Surrogate-model predictions

Within ML-estimated HSE06, interstitial Ta atoms, q = +5 in ZrSiO4 in I41/amd (zircon-type) is found to have a migration barrier of 1.07 eV. Within ML-predicted r2SCAN, Te_O + V_O complex in charge state 0 in Sc2O3 (bixbyite) is found to have a kinetic barrier to long-range diffusion of 3.35 eV. Within ML-estimated r2SCAN, the -1 state of the interstitial N atom in ZrO2 (monoclinic) is found to have a migration enthalpy of 1.94 eV. Co_i [+2] in HfO2 (polar orthorhombic) was studied in surrogate r2SCAN, where its migration barrier equals 2.76 eV. Interstitial Ta diffusion in Cu2O in Pn-3m (cuprite, charge +2) was studied in estimated HSE06, where its long-range migration barrier equals 0.77 eV. Within ML-HSE06, diffusing Mo interstitials in the +1 charge state in GaSb in F-43m (zinc-blende) is found to have a kinetic barrier to long-range diffusion of 1.09 eV. The Hf interstitial carrying total charge 0 in Ge (diamond-cubic) was studied in ML-predicted r2SCAN, where its energy barrier for diffusion (excluding formation) equals 1.75 eV. Fe atom at an interstitial site carrying total charge 0 in HfZrO4 in Pc (ordered ferroelectric) was studied in ML-HSE06, where its migration enthalpy equals 1.47 eV. Within estimated r2SCAN, Si-site Ni with an adjacent Si vacancy in the 0 charge state in silicon is found to have a migration barrier of 1.2 eV. Within ML-r2SCAN, Zn_N with a neighbouring V_N in TiN (rock-salt) is found to have a migration barrier of 3.38 eV. Mobile interstitial S [-2] in bixbyite Y2O3 was studied in estimated HSE06, where its activation energy for migration equals 1.71 eV. Interstitial Ti diffusion in SnO in P4/nmm (tetragonal, charge +1) was studied in surrogate HSE06, where its migration enthalpy equals 0.99 eV. Within estimated r2SCAN, He_i in fcc Ag is found to have a long-range migration barrier of 0.14 eV. Si_i carrying total charge 0 in fluorite CaF2 was studied in ML-r2SCAN, where its long-range migration barrier equals 0.8 eV. The interstitial Nb atom in the +3 charge state in InGaAs2 (ordered zinc-blende) was studied in ML-HSE06, where its hopping barrier for long-range diffusion equals 1.33 eV. Within ML-r2SCAN, the -1 state of Cu on interstitial sites in orthorhombic Si2N2O is found to have a migration barrier of 0.43 eV. Within ML-r2SCAN, Pd on interstitial sites in the +2 charge state in YF3 in Pnma (orthorhombic) is found to have a kinetic barrier to long-range diffusion of 1.68 eV. Within ML-estimated r2SCAN, vacancy-mediated C_As (V_As partner) in the 0 charge state in GaAs in F-43m (zinc-blende) is found to have a migration enthalpy of 2.64 eV. Within estimated HSE06, Zn_Ti–V_Ti pair in the -4 charge state in TiO2 (rutile) is found to have a rate-limiting migration barrier of 1.77 eV. Br(i)^+3 in ZnSe (zinc-blende) was studied in ML-predicted r2SCAN, where its long-range migration barrier equals 1.01 eV. Within surrogate HSE06, interstitially diffusing Se in the 0 charge state in α-Al2O3 is found to have a kinetic barrier to long-range diffusion of 1.44 eV. Te_i^+1 in SiO2 (α-quartz) was studied in estimated r2SCAN, where its long-range migration barrier equals 0.6 eV. Ti atom at an interstitial site, q = +3 in 3C-SiC was studied in ML-HSE06, where its migration barrier equals 2.53 eV. Interstitial vanadium diffusion in zircon-type hafnium silicate in I4₁/amd (neutral) was studied in ML-estimated r2SCAN, where its migration barrier equals 0.84 eV.